Estimated by a model fitted to DFT

Q: What does estimated r2SCAN+rVV10 give for LaGaO3(001) on top of AlAs(110)?
A: The work of separation is 1.99 J/m^2.